A fitted model's guesses for materials that may not exist (not simulated directly)

crystal	symmetry	method	result
radium yttrium cobalt oxide (Ra$_5$Y$_8$Co$_4$O$_{21}$)	I4/m, #87	ML-r²SCAN+U and HSE06	Δn 0.03
BiInSeTe2	P21/m	ML-r²SCAN shifted to the HSE06 gap + SOC	index of refraction at 589 nm 4.3
Ca6Ga12Co2Ag	C2	ML-DFT (r2SCAN)	lowest bulk plasmon energy 13 eV
Cs$_3$LaMg$_3$Mn$_3$As$_6$	P4/nmm, #129	ML-DFT (r2SCAN)	mean-field transition temperature T$_{MF}$ 1103 K